# Neural-network predictions for real and hypothetical materials

ML-r²SCAN predicts that KIrF5 [C2/c, #15] (300 K) has a monoisotopic lattice thermal conductivity of 1.01 W/m-K.

ML-r²SCAN predicts that Bi6TeO12 [R-3] (at 300 K) has a monoisotopic lattice thermal conductivity of 2.36 W/m-K.

ML-r²SCAN predicts that ZnSb2O6 [P-31m] (at 300 K) has a monoisotopic lattice thermal conductivity of 7.9 W/m-K.

ML-r2SCAN+U predicts that ZnVF6 [P-1] (at 300 K) has a monoisotopic lattice thermal conductivity of 3.6 W/m-K.

ML-r2SCAN+rVV10 gives HgZnSnS4 [I-4] an isotopically pure average lattice thermal conductivity at 300 K (r2SCAN, BTE) of 2.17 W/m-K.

ML-r2SCAN+rVV10 predicts that SrCaMn2S4 [P-43m, #215] (300 K) has a monoisotopic lattice thermal conductivity of 2.58 W/m-K.

ML-r2SCAN+U gives ZnVO4 [C2/m, #12] (300 K) a monoisotopic lattice thermal conductivity of 2.57 W/m-K.

ML-r²SCAN gives Ba2Sr2BeO5 [Immm, #71] an isotopically pure average lattice thermal conductivity at 300 K (r2SCAN, BTE) of 2.60 W/m-K.

ML-r2SCAN+U+rVV10 gives Mn4Si5O15 [P-1, #2] (300 K) a monoisotopic lattice thermal conductivity of 2.63 W/m-K.

ML-r²SCAN gives MnCr2Se2S2 [F-43m] (temperature: 300) an isotopically pure average lattice thermal conductivity at 300 K (r2SCAN, BTE) of 12.6 W/m-K.

ML-r²SCAN gives CaMg5P4 [P-3m1, #164] (300 K) a monoisotopic lattice thermal conductivity of 2.94 W/m-K.

ML-r²SCAN gives HoWO4Cl [C2/m] an isotopically pure average lattice thermal conductivity at 300 K (r2SCAN, BTE) of 1.95 W/m-K.

ML-r²SCAN gives Li7N2I [R3m] (temperature: 300) an isotopically pure average lattice thermal conductivity at 300 K (r2SCAN, BTE) of 2.46 W/m-K.

ML-r²SCAN gives MgAu2Se4 [C2/c] (temperature: 300) an isotopically pure average lattice thermal conductivity at 300 K (r2SCAN, BTE) of 2.50 W/m-K.

ML-r2SCAN+rVV10 gives Sr3As2S6 [C2/c, #15] an isotopically pure average lattice thermal conductivity at 300 K (r2SCAN, BTE) of 1.07 W/m-K.

ML-r2SCAN+rVV10 gives cubic spinel zinc aluminum sulfide an isotopically pure average lattice thermal conductivity at 300 K (r2SCAN, BTE) of 13.1 W/m-K.